Compound & Space group & Theory & Remark & Maximum zone-center phonon frequency (no LO-TO splitting) [1/cm] \\
\hline
CsNiO2 & Im-3m & ML-r2SCAN & without LO-TO splitting & 734 \\
Zn3Al2Se6 & C2 & ML-r2SCAN & without LO-TO splitting & 378 \\
Li2Ga2SnS6 & Aem2 & ML-r2SCAN & without LO-TO splitting & 420 \\
TaCoGe & F-43m & ML-r2SCAN & without LO-TO splitting & 280 \\
HfZr6VN4 & R-3m & ML-r2SCAN & without LO-TO splitting & 536 \\
Sr4RuO6 & C2/m & ML-r2SCAN & without LO-TO splitting & 607 \\
Ga3AsP2 & P63mc & ML-r2SCAN & without LO-TO splitting & 371 \\
Y2Si3O3N4 & P-421m & ML-r2SCAN & without LO-TO splitting & 1063 \\
KHfS2F & P21/m & ML-r2SCAN & without LO-TO splitting & 499 \\
Ba28GdMn7O36 & R3m & ML-r2SCAN & without LO-TO splitting & 549 \\
Nb5As6 & P63/mmc & ML-r2SCAN+rVV10 & without LO-TO splitting & 303 \\
Li3TaO4 & P2/c & ML-r2SCANh & without LO-TO splitting & 825 \\
Y3Be7Si2CN9 & Aea2 & ML-r2SCAN & without LO-TO splitting & 1077 \\
Pb2InGaTe5 & P21/c & ML-r2SCAN & without LO-TO splitting & 209 \\
K2UO2S2 & C2/m & ML-r2SCAN & without LO-TO splitting & 754 \\
Sr2CrS4 & Pnma & ML-r2SCAN+rVV10 & without LO-TO splitting & 464 \\
Ca2YZn9 & R-3m & ML-r2SCAN & without LO-TO splitting & 225 \\
Sr5TiSnO9 & P2/c & ML-r2SCAN & without LO-TO splitting & 708 \\
CuSnIn4S8 & P2221 & ML-r2SCAN & without LO-TO splitting & 331 \\
Ba3Ir2H12 & P-3m1 & ML-r2SCAN & without LO-TO splitting & 2126 \\
BiAuO3 & P21/m & ML-r2SCAN & without LO-TO splitting & 639 \\
Ca8Ta4MnRe3O24 & P21/c & ML-r2SCAN+U & without LO-TO splitting & 829 \\
CsCu3O2 & P-3m1 & ML-r2SCAN & without LO-TO splitting & 638 \\
LaNi2B3O8 & P1 & ML-r2SCAN+U & without LO-TO splitting & 1385 \\
CsK2PaF8 & I-4m2 & ML-r2SCAN & without LO-TO splitting & 498 \\
Fe4O5 & Cmcm & ML-r2SCAN+U & without LO-TO splitting & 604 \\
LaSc3O6 & P-421c & ML-r2SCAN & without LO-TO splitting & 674 \\
Sr3ScAl2As2O13 & I-42d & ML-r2SCAN & without LO-TO splitting & 868 \\
BaAl2ThO6 & I4/mmm & ML-r2SCAN & without LO-TO splitting & 747 \\
GeAs4H8Cl2 & C2 & ML-r2SCAN+rVV10 & without LO-TO splitting & 2460 \\
NaAgV2O4F4 & P2/c & ML-r2SCAN & without LO-TO splitting & 962 \\
NaBa3RuO6 & R-3c & ML-r2SCAN & without LO-TO splitting & 614 \\